Machine-learning estimates for real and hypothetical materials (not calculations).

- LaZrAg (space group P4/nmm): ML-r²SCAN+D4, from the Fermi surface mean plasma frequency 3.70 eV
- Zn2In3Ga5NiSn (space group Cmm2): ML-DFT-r2SCAN plasma frequency 6.08 eV
- RuIn$_{6}$Ti$_{8}$Mg (space group P-62m): ML-DFT-r2SCAN plasma frequency 1.80 eV
- Ru$_{6}$Mo$_{3}$Al$_{5}$Th (space group P-3): ML-DFT-r2SCAN plasma frequency 2.69 eV
- IrMnBr₆ (space group P6̄2m): ML-DFT-r2SCAN plasma frequency 1.15 eV
- AlZnPd$_{2}$ (space group Fm-3m): ML-DFT-r2SCAN plasma frequency 8.28 eV
- Zn$_{3}$Ir$_{2}$La$_{2}$ (space group C2/m): ML-DFT-r2SCAN plasma frequency 3.56 eV
- Ce2PuN2Po2 (space group C2/m): ML-DFT-r2SCAN plasma frequency 0.40 eV
- Zr$_{6}$HfSc$_{2}$ (space group C2/m): ML-r²SCAN, from the Fermi surface mean plasma frequency 2.90 eV
- Y3Co4Ge13 (space group Pm-3n): ML-DFT-r2SCAN plasma frequency 2.09 eV
- Ga$_{4}$ZnAu$_{3}$Ba$_{2}$ (space group P-4m2): ML-r²SCAN+rVV10 plasma frequency 4.40 eV
- Mn$_{4}$NbHf$_{3}$ (space group Pmmm): ML-DFT-r2SCAN plasma frequency 4.34 eV